Surrogate-model predictions (not calculations):

When a-Ga60As33Te7 is calculated with ML-HSE06 (remark: a learned potential made the glass), the estimated gap without tail states is 1.8 eV.
When amorphous Dy41Al33Si20Y6 oxide is calculated with ML-HSE06 (remark: a learned potential made the glass), the estimated gap with tail states is 5.4 eV.
We ran ML-r2SCAN on a-Nb2O5–SiO2–SrO (28.2 mol% Nb2O5, 43.6 mol% SiO2, 28.2 mol% SrO) (remark: a learned potential made the glass) and found that its estimated gap with tail states is 3.5 eV.
When a-Si0.5Al0.42Sr0.08O1.49N0.15 is calculated with ML-r2SCAN (remark: a learned potential made the glass), the estimated gap with tail states is 3.8 eV.
We ran ML-r2SCAN on amorphous Y41Si38Ti21 oxynitride with 19% N (remark: a learned potential made the glass) and found that its estimated gap with tail states is 2.7 eV.
We ran ML-HSE06 on a-Se55S29Ge10Ga6 (remark: a learned potential made the glass) and found that its estimated gap without tail states is 2.3 eV.
When a-Al0.54Si0.46O1.22N0.34 is calculated with ML-r2SCAN (remark: a learned potential made the glass), the estimated gap with tail states is 3.6 eV.
When amorphous As63Al37 oxynitride with 24% N is calculated with ML-HSE06 (remark: a learned potential made the glass), the estimated gap with tail states is 3.7 eV.